Surrogate-model predictions

surrogate r2SCAN+rVV10 gives trigonal La2O3(0001) on cubic CaS(100) an interfacial work of separation of 0.73 J m-2. surrogate r2SCAN+rVV10 predicts that cubic NdCd(111) on cubic Si(100) (remark: this method failed a lab check: work of separation) has an interfacial work of separation of 2.75 J m-2. surrogate r2SCAN+rVV10 gives cubic ThRh3(111) on tetragonal Ta5Si3(101) an interfacial work of separation of 4.35 J m-2. surrogate r2SCAN+rVV10 predicts that cubic HfMo2(111) on tetragonal CoSn2(110) has an interfacial work of separation of 4.33 J m-2. surrogate r2SCAN+rVV10 gives P-62m Pd2Si(11-21) on I4/mmm In(101) an interfacial work of separation of 1.85 J m-2. surrogate r2SCAN+rVV10 predicts that hexagonal NbAu2(11-20) on cubic C(100) (remark: this method failed a lab check: work of separation) has an interfacial work of separation of 3.29 J m-2. surrogate r2SCAN+rVV10 predicts that Fdd2 Y3Ge5(010) on I-42d CuBS2(101) (remark: this method failed a lab check: work of separation) has an interfacial work of separation of 1.45 J m-2. surrogate r2SCAN+rVV10 gives Pm-3m TbZn(110) on P63/mmc Ho(0001) an interfacial work of separation of 2.35 J m-2. surrogate r2SCAN+rVV10 gives Pm-3m Sr3BiN(110) on P-4m2 AlInAs2(100) [zincblende (110)] an interfacial work of separation of 0.77 J m-2. surrogate r2SCAN+rVV10 gives hexagonal Cr2AlC(0001) on hexagonal Ru(10-10) an interfacial work of separation of 5.85 J m-2. surrogate r2SCAN+rVV10 predicts that tetragonal MoO2(101) on orthorhombic LaCrO3(110) (remark: this method failed a lab check: work of separation) has an interfacial work of separation of 2.17 J m-2. surrogate r2SCAN+rVV10 predicts that trigonal Te(10-10) on orthorhombic GdGaO3(100) has an interfacial work of separation of 0.38 J m-2. surrogate r2SCAN+rVV10 predicts that orthorhombic Sb2S3(100) on rhombohedral KPrO2(10-14) has an interfacial work of separation of 0.43 J m-2. surrogate r2SCAN+rVV10 predicts that cubic LaRh2(111) on cubic PdGa(110) has an interfacial work of separation of 3.26 J m-2. surrogate r2SCAN+rVV10 gives orthorhombic HfSi2(010) on cubic SrPd2(100) an interfacial work of separation of 3 J m-2. surrogate r2SCAN+rVV10 gives cubic HfMo2(110) on hexagonal Ti2AlC(0001) an interfacial work of separation of 4.07 J m-2.